# ML estimates for materials that may not exist (not first-principles results)

* Ba4Hg2Te3Se3 in P63/mmc, (0001) surface, from the bulk band edges: ML-DFT-HSE06 E_vac − E_VBM 5.43 eV
* monoclinic BiNbO3(O2) in P21/c, (001) face, from the bulk band edges: ML-DFT-HSE06 E_vac − E_VBM 8.86 eV